Estimated by a model fitted to DFT

crystal & theory & remark & ideal work of separation [J m-2] \\
\hline
film of SmRh(100) (Pm-3m) on Pd3Sn(111) (Pm-3m) & ML-r2SCAN+rVV10 & - & 3.25 \\
film of NbIr(101) (P4/mmm) on FeNi3(111) (Pm-3m) & ML-r2SCAN+rVV10 & - & 4.61 \\
film of Cu2GeTe3(101) (Imm2) on Cr2AlC(0001) (P63/mmc) & ML-r2SCAN+rVV10 & - & 3.04 \\
film of La(100) (Fm-3m) on MgPd(111) (Pm-3m) & ML-r2SCAN+rVV10 & - & 2.99 \\
film of Ta2C(0001) (P-3m1) on LaCu2(0001) (P6/mmm) & ML-r2SCAN+rVV10 & - & 4.06 \\
film of NiCl2(0001) (R-3m) on MgBr2(0001) (P-3m1) & ML-r2SCAN+rVV10 & - & 0.21 \\
film of YRh2(110) (Fd-3m) on Pa(110) (I4/mmm) & ML-r2SCAN+rVV10 & - & 4.84 \\
film of HoTl(110) (Pm-3m) on ScGe(111) (Cmcm) & ML-r2SCAN+rVV10 & - & 1.94 \\
film of LaH2(111) (Fm-3m) on Si(111) (Fd-3m) & ML-r2SCAN+rVV10 & this method failed a lab check: work of separation & 2.84 \\
P63/mmc Ti2GaC(0001) on R-3m RbTmO2(10-14) & ML-r2SCAN+rVV10 & this method failed a lab check: work of separation & 1.89 \\
film of PdCu3(110) (Pm-3m) on ZnS(100) (F-43m) & ML-r2SCAN+rVV10 & this method failed a lab check: work of separation & 1.79 \\
Pm-3m LaZn(100) on I4/mmm TiAl3(001) & ML-r2SCAN+rVV10 & - & 3.05 \\
P-6m2 WN(0001) on P63mc CdS(0001)B & ML-r2SCAN+rVV10 & this method failed a lab check: work of separation & 3.15 \\
film of YMg(100) (Pm-3m) on CoPt(001) (P4/mmm) & ML-r2SCAN+rVV10 & - & 4.16 \\
film of Cr3C2(101) (Pnma) on InGaO3(11-20) (P63/mmc) & ML-r2SCAN+rVV10 & this method failed a lab check: work of separation & 2.66 \\
film of Rb2O(100) (Fm-3m) on Li2AgSb(110) (F-43m) & ML-r2SCAN+rVV10 & - & 0.31 \\
film of Ti2AlN(0001) (P63/mmc) on ZrSiSe(001) (P4/nmm) & ML-r2SCAN+rVV10 & - & 2.69 \\
film of K(110) (Im-3m) on LaPd3(110) (Pm-3m) & ML-r2SCAN+rVV10 & - & 1.31 \\
film of Ti2GaC(10-10) (P63/mmc) on LuIr2(110) (Fd-3m) & ML-r2SCAN+rVV10 & - & 3.43 \\
film of Ta4AlC3(0001) (P63/mmc) on Ni3Sn4(100) (C2/m) & ML-r2SCAN+rVV10 & - & 3.85 \\
P63/mmc Ru(10-11) on Pm-3n V3Ge(110) & ML-r2SCAN+rVV10 & - & 5.77 \\
Ti(0001)/Ta2C(01−12) interface & ML-r2SCAN+rVV10 & this method has passed no lab check, and failed one on pairs that react & 4.39 \\
film of ZrTe(10-11) (P-6m2) on ZrB12(110) (Fm-3m) & ML-r2SCAN+rVV10 & - & 3.47 \\
film of Rh2P(110) (Fm-3m) on Ni2Si(101) (Pnma) & ML-r2SCAN+rVV10 & - & 3.63 \\